Q: What does ML-r2SCAN+rVV10 give for La4AsBiTe2 (P2/m)?
A: The bulk modulus is 61 GPa.

Task: estimate the ML-DFT (r2SCAN) result for PScTi (P-62m, hexagonal).
Answer: bulk modulus 130 GPa

Q: What does ML-DFT (r2SCAN) give for GaNi6Sb2 (P-62m, hexagonal)?
A: The bulk modulus is 157 GPa.

Q: What does ML-r2SCAN+rVV10 give for PS2Zr2 (R-3m, rhombohedral)?
A: The bulk modulus is 42 GPa.

Task: estimate the ML-r2SCAN+rVV10 result for CsDyS2 (P6_3/mmc, hexagonal).
Answer: bulk modulus 49 GPa

Task: estimate the ML-r2SCAN+rVV10 result for Mo2O9PbRu (C2/m, monoclinic).
Answer: bulk modulus 55 GPa

Task: estimate the ML-DFT (r2SCAN) result for OPdSc3 (Cmcm, orthorhombic).
Answer: bulk modulus 115 GPa

Task: estimate the ML-DFT (r2SCAN) result for Ir4Pd5Sc (P4/mmm, tetragonal).
Answer: bulk modulus 232 GPa

Q: What does ML-DFT (r2SCAN) give for Ag5Al3Ba3Cu6Rh12 (R-3, rhombohedral)?
A: The bulk modulus is 107 GPa.

Task: estimate the ML-DFT (r2SCAN) result for Cd2Co9Ir3 (P312, trigonal).
Answer: bulk modulus 178 GPa

Task: estimate the ML-r2SCAN+rVV10 result for C9H9NNi2La (P42/mmc).
Answer: bulk modulus 41 GPa

Task: estimate the ML-r2SCAN+rVV10 result for BrMn (P2_1/m, monoclinic).
Answer: bulk modulus 19 GPa

Q: What does ML-DFT (r2SCAN) give for Sb3W7 (C2/m)?
A: The bulk modulus is 109 GPa.

Task: estimate the ML-r2SCAN+rVV10 result for AgBaBi2La7OTe8 (P2/m, monoclinic).
Answer: bulk modulus 46 GPa

Q: What does ML-DFT (r2SCAN) give for AlGeNi (F-43m, cubic)?
A: The bulk modulus is 135 GPa.

Task: estimate the ML-r2SCAN+rVV10 result for NiS8Zr3 (R-3m, rhombohedral).
Answer: bulk modulus 26 GPa